# Learned estimates of DFT results for materials that may not exist (not simulated directly)

Crystal & Space group & Theory & Result \\
\hline
amorphous Si51Sr39Al10 oxynitride with 12% N & - & an ML model of a learned potential & mass density ρ_m 3.40 g/cm³ \\
ZnNb12Se16 & P-1 & ML-HSE06 hybrid DFT & estimated bandgap 0.00 eV \\
CrTa3Os4Pd4Cd3Al & P-43m & ML-r2SCAN meta-GGA & K_0 212 GPa \\
nickel disilicide (110) contact to gallium(II) sulfide monolayer & - & ML-r2SCAN+rVV10 & work of adhesion W_adh for rigid separation 0.31 J m⁻² \\